Estimated by a model fitted to DFT

We ran ML-estimated r2SCAN+rVV10 on orthorhombic Ag2BaSnS4(010) on a tetragonal LaOF(101) substrate and found that its interfacial work of separation is 0.53 J/m2.